Estimates, from a fitted model

Columns: ML-estimated highest optical mode frequency [cm⁻¹]; ML-estimated Debye temperature [kelvins]; ML-estimated formation enthalpy [eV/at.]; ML-estimated thermal conductivity [W/(cm K)]; ML-estimated Vickers hardness [GPa]
Sr2CdMoS6 | 446 247 -1.3 0.0100 2.61
Cu₄.₈Ni₀.₂Ge | 265 336 -0.04 0.482 6.0
Ni2InNbO6 | 760 487 -2.0 0.0410 9.0
RbZn₂Mg₂F₉ | 602 411 -3.3 0.0251 3.02
Zr₀.₉Hf₀.₁Br₃.₁ | 269 148 -1.6 0.0095 1.38
RbZn₂AuC₂ | 1281 239 0.07 0.0342 3.84
TaGeAs | 283 390 -0.46 0.095 5.8
CeAs₂N₂O₈ | 1283 285 -1.5 0.0252 3.60
LiBrO₃ | 823 322 -0.74 0.0143 2.56
MnS₂F | 513 295 -1.3 0.0245 2.55
Cs₆Ba₂Pt₃I₂F₂₀ | 556 160 -2.5 0.0056 1.79
Cu3SbZn4 | 218 295 -0.10 0.53 3.97
SrLa₂O₄ [Pnma] | 554 363 -3.5 0.0191 5.6
MnEuAs2 [I4/mmm] | 221 239 -0.9 0.0261 2.92
Te₄MoIr | 262 185 -0.23 0.056 2.32
GdPbIO₂ | 517 188 -2.3 0.0113 2.29
ZnPS₂.₈₅Te₀.₁₅ [C2/m] | 592 241 -0.56 0.0163 2.47
Hf₀.₈₅La₀.₁₅O₁.₉₆₂ | 775 435 -3.8 0.0270 13.0
GeTe₄Ti | 283 185 -0.49 0.0105 1.94
Mg2As0.98N1.02O7 | 1484 458 -1.8 0.0239 2.86
MgTeSr₂O₆ | 789 507 -2.7 0.0350 8.9
Cd2Ge | 144 231 0.01 0.121 2.08
Zn0.98Hg0.02S | 324 332 -1.0 0.094 1.98
Ca2V0.4465P0.0235Mg0.5Te0.94O6 | 877 485 -2.6 0.0183 6.3